Cl on O's site in K2UO4 in I4/mmm was studied in ML-HSE06 (remark: further charges may be stable), where its transition level ε(+1/0) measured from the VBM equals 2.17 eV.